Estimated by a model fitted to DFT

| crystal | theory | remark | work of separation [J/m²] |
|---|---|---|---|
| Zn(0001) with a ThP(100) overlayer | ML-r2SCAN+rVV10 | - | 1.37 |
| I4/mmm Y2BiO2(103) on Pmmn CrSBr(001) | ML-r2SCAN+rVV10 | this method failed a lab check: work of separation | 0.4 |
| Ni2B(101) with a Ti5Al2C3(0001) overlayer | ML-r2SCAN+rVV10 | - | 4.97 |
| Hf5Al3N(10-10) with a Pd(100) overlayer | ML-r2SCAN+rVV10 | - | 5.33 |
| Nb5Te4(110) with a TiIr3(110) overlayer | ML-r2SCAN+rVV10 | - | 2.68 |
| MgGeAs2(100) with a GaS(0001) overlayer | ML-r2SCAN+rVV10 | - | 0.26 |
| I4/mcm CoSn2(110) on Pm-3m YMg(110) | ML-r2SCAN+rVV10 | - | 2.15 |
| CaSO4(001) with a Fe3Al2Si4(010) overlayer | ML-r2SCAN+rVV10 | this method failed a lab check: work of separation | 0.57 |
| Nb3Sn(110) with a Cu3Au(110) overlayer | ML-r2SCAN+rVV10 | - | 4 |
| I4/mcm Ta5Si3(110) on Pm-3m TmAu(111) | ML-r2SCAN+rVV10 | - | 3.19 |
| Fm-3m ZrO2(111) on R-3m KDyS2(10-14) | ML-r2SCAN+rVV10 | - | 0.63 |
| Fm-3m Xe(111) on I-42m Cu2HgSiTe4(110) | ML-r2SCAN+rVV10 | - | 0.18 |